Estimates for ideal, clean interfaces

We ran ML-predicted r2SCAN+rVV10 on the trigonal Sc2C(0001)/cubic Laves phase YNi2(110) interface and found that its work of interfacial separation is 3 J/m2.

When the trigonal Ta2C(10-10)/cubic PbSe(100) interface is calculated with ML-predicted r2SCAN+rVV10 (remark: this method failed a lab check: work of separation), the work of interfacial separation is 3 J/m2.

When Ca(001) on Mo-ended rhombohedral MoB2-type MoB2(0001) is calculated with ML-predicted r2SCAN+rVV10 (remark: this method has passed no lab check, and failed one on pairs that react), the work of separation (WoS) is 2.1 J/m2.

We ran ML-predicted r2SCAN+rVV10 on Fm-3m Pd(111) on P-3m1 Ni2In3(01-11) and found that its work of interfacial separation is 3.1 J/m2.

We ran ML-predicted r2SCAN+rVV10 on the tetragonal Hf3Ge2(110)/GaSe(0001) (P6_3/mmc) interface (remark: this method failed a lab check: work of separation) and found that its work of interfacial separation is 1.2 J/m2.

When Fm-3m TiN(100) on Pa-3 RuSe2(100) is calculated with ML-predicted r2SCAN+rVV10 (remark: this method failed a lab check: work of separation), the work of interfacial separation is 1.3 J/m2.

We ran ML-predicted r2SCAN+rVV10 on the bcc K(100)/body-centered tetragonal In(001) interface and found that its work of interfacial separation is 0.8 J/m2.

We ran ML-predicted r2SCAN+rVV10 on P-3m1 Mg3Sb2(10-11) on P42/mnm GeO2(101) and found that its work of interfacial separation is 1.3 J/m2.

When the cubic Ag2O(110)/orthorhombic RuSb2(010) interface is calculated with ML-predicted r2SCAN+rVV10, the work of interfacial separation is 1.4 J/m2.

When the tetragonal TaO2(110)/β′-NbRu(110) interface is calculated with ML-predicted r2SCAN+rVV10, the work of interfacial separation is 2.8 J/m2.

When the bcc Nb(100)/monoclinic Zn2V2O7(021) interface is calculated with ML-predicted r2SCAN+rVV10 (remark: this method failed a lab check: work of separation), the work of interfacial separation is 3.1 J/m2.

We ran ML-predicted r2SCAN+rVV10 on P63mc BeO(0001)A on R-3 Te4O9(0001) and found that its work of interfacial separation is 0.7 J/m2.

When the cubic C(110)/orthorhombic CsO(011) interface is calculated with ML-predicted r2SCAN+rVV10, the work of interfacial separation is 0.6 J/m2.

When Pm-3m PdCu3(111) on I4/mmm TiAl3(001) is calculated with ML-predicted r2SCAN+rVV10, the work of interfacial separation is 3.7 J/m2.

We ran ML-predicted r2SCAN+rVV10 on the cubic Pd13Te3(100)/NaCl-type LaBi(100) interface and found that its work of interfacial separation is 2.2 J/m2.

We ran ML-predicted r2SCAN+rVV10 on the fcc Pt(111)/orthorhombic PtGe2(101) interface and found that its work of interfacial separation is 3.2 J/m2.

When the tetragonal SrMoO4(101)/hexagonal GaN(10-10) interface is calculated with ML-predicted r2SCAN+rVV10, the work of interfacial separation is 1 J/m2.

When R32 Ni3Se2(01-12) on P4/mmm TiAlN2(001) [rock salt (100)] is calculated with ML-predicted r2SCAN+rVV10, the work of interfacial separation is 1.2 J/m2.

When AgMg(110) on monazite-type LaPO4(001) is calculated with ML-predicted r2SCAN+rVV10 (remark: this method failed a lab check: a work of adhesion's change between two substrates), the work of separation (WoS) is 0.8 J/m2.

When Fm-3m Fe3Si(111) on Pm-3m PaIr3(100) is calculated with ML-predicted r2SCAN+rVV10, the work of interfacial separation is 5.1 J/m2.

We ran ML-predicted r2SCAN+rVV10 on F-43m ZnSe(110) on F-43m VFeSb(110) and found that its work of interfacial separation is 1.9 J/m2.

We ran ML-predicted r2SCAN+rVV10 on the orthorhombic NbB(001)/cubic NiMnSb(100) interface and found that its work of interfacial separation is 4 J/m2.

When the tetragonal Co2B(101)/rhombohedral Y2C(0001) interface is calculated with ML-predicted r2SCAN+rVV10, the work of interfacial separation is 3.7 J/m2.

We ran ML-predicted r2SCAN+rVV10 on the orthorhombic RuB2(001)/cubic TaIr3(111) interface and found that its work of interfacial separation is 4.4 J/m2.

We ran ML-predicted r2SCAN+rVV10 on the CrB-type TaB(010)/monoclinic InNbO4(010) interface (remark: this method failed a lab check: work of separation) and found that its work of interfacial separation is 3.3 J/m2.

When the tetragonal Zr2Ni(101)/orthorhombic AlInN2(110) [wurtzite (10-10)] interface is calculated with ML-predicted r2SCAN+rVV10 (remark: this method failed a lab check: work of separation), the work of interfacial separation is 2.9 J/m2.

When Cd(0001) on B-ended aluminium diboride-type MgB2(10−14) is calculated with ML-predicted r2SCAN+rVV10 (remark: this method has passed no lab check, and failed one on pairs that react), the work of separation (WoS) is 1.2 J/m2.

When R-3m KTbS2(10-14) on Fm-3m PbF2(110) is calculated with ML-predicted r2SCAN+rVV10, the work of interfacial separation is 0.7 J/m2.

We ran ML-predicted r2SCAN+rVV10 on I-4 Ni3P(110) on P6/mmm NbAu2(11-20) and found that its work of interfacial separation is 3.2 J/m2.

When the β′-TaRu(110)/AlB2-type YbSi2(10-11) interface is calculated with ML-predicted r2SCAN+rVV10, the work of interfacial separation is 3.3 J/m2.

When the cubic Laves phase PrPt2(110)/tetragonal Nb3B2(110) interface is calculated with ML-predicted r2SCAN+rVV10, the work of interfacial separation is 4.1 J/m2.

When the tetragonal HfO2(100)/rhombohedral Al2O3(01-12) interface is calculated with ML-predicted r2SCAN+rVV10, the work of interfacial separation is 2 J/m2.